Estimated by a model fitted to DFT

Formula	Functional	Remark	Work of separation [J/m²]
La(111) on LaScO3(100) (orthorhombic perovskite structure)	ML-predicted r²SCAN+rVV10	this method failed a lab check: a work of adhesion's change between two substrates	1.56
P63/mmc Ti(0001) on Pm-3m ScRh3(100)	ML-predicted r²SCAN+rVV10	-	6.41
BeSe (110) (F-43m)/CaTiO3 (010) (Pnma)	ML-predicted r²SCAN+rVV10	-	1.09
Ni3B (001) (Pnma)/MoO2 (100) (P4_2/mnm)	ML-predicted r²SCAN+rVV10	-	2
SnF3 (100) (Fm-3m)/OsP2 (101) (Pnnm)	ML-predicted r²SCAN+rVV10	-	0.68
P42/mnm Ti2N(210) on P4/mmm TiAlN2(001) [rock salt (100)]	ML-predicted r²SCAN+rVV10	-	3.35
Fm-3m PtIn2(111) on R-3m YOF(0001)	ML-predicted r²SCAN+rVV10	this method failed a lab check: work of separation	0.35
Mo2B (101) (I4/mcm)/PdSi (011) (Pnma)	ML-predicted r²SCAN+rVV10	-	4.28